# Approximate values from a learned model for real and hypothetical materials (not first-principles results)

| Formula | Symmetry | Method | Remark | Result |
|---|---|---|---|---|
| O8 Pb2 Si2 Ti1 | P4bm | ML-HSE06 | - | estimated band gap 4.6 eV |
| GaAs/Ga$_{0.6875}$In$_{0.3125}$As on InP(001) | - | ML-HSE06 + spin-orbit coupling | this method failed a lab check | electron barrier from the first layer into the second -0.2 eV |
| film of P3$_1$21 BiPO$_4$ (0001) on Im-3 IrP$_3$ (100) | - | ML-r2SCAN+rVV10 with HSE06 band edges | - | valence offset (film less substrate) -3.3 eV |
| a-TaBaO$_x$ (Ta:Ba = 70:30) | - | ML-r²SCAN | a learned potential made the glass | static dielectric constant 16 |
| SrMoO5 | C2/c | ML-r2SCAN+U | - | mean electron effective mass 6 electron masses |
| bilayer NbZrS$_5$ | - | ML-r2SCAN+rVV10 | this method failed a lab check | work of separation 0.33 J/m² |
| amorphous Si76Al19Y5 oxynitride with 28% N | - | ML-r²SCAN | a learned potential made the glass | formation energy -2.4 eV/atom |
| Cu3 P2 Sc1 | I4/mmm | ML-GGA-PBEsol | - | resistivity at 300 K 27 μΩ cm |